formula & method & remark & work of separation [J/m²] \\
\hline
CaF2(111) (Fm-3m) on SrBi2Ta2O9(110) (Cmc21) & ML-r2SCAN+rVV10 & this method failed a lab check & 0.75 \\
Pm-3m HoMg(110) on Fd-3m MgAl2O4(111) & ML-r2SCAN+rVV10 & this method failed a lab check & 2.76 \\
ZnS(110) (F-43m) on PtSe2(0001) (P-3m1) & ML-r2SCAN+rVV10 & this method failed a lab check & 0.29 \\
Tb(0001) (P63/mmc) on Se(10-10) (P3121) & ML-r2SCAN+rVV10 & this method failed a lab check & 4.28 \\
I4/mmm La2O2Te(101) on F-43m GaAs(111)B, fit 2 & ML-r2SCAN+rVV10 & this method failed a lab check & 1.05 \\
C2/c ZnSiO3(110) on P63/mmc MoS2(0001) & ML-r2SCAN+rVV10 & this method failed a lab check & 0.28 \\
YB2(11-20) (P6/mmm) on LiPd(0001) (P-6m2) & ML-r2SCAN+rVV10 & this method failed a lab check & 3.12 \\
R-3 ZnPtF6(01-12) on P4mm BaTiO3(110) & ML-r2SCAN+rVV10 & this method failed a lab check & 1.12 \\